Estimates, from a fitted model

Columns: ML-estimated modulus of compression [gigapascals]; ML-estimated Debye temperature [K]
RbCr2H6Sc3Ge14 | 66 300
MgAuO2 | 154 380
CsCl2.4I0.6 | 8.9 120
Mn2Os2O7 (Fd-3m) | 176 450
Al(NO3)3 | 17.4 320
SmLiF4 | 77 370
NH4As4O6Cl | 25.0 270
Ba3P3IO10 | 56 310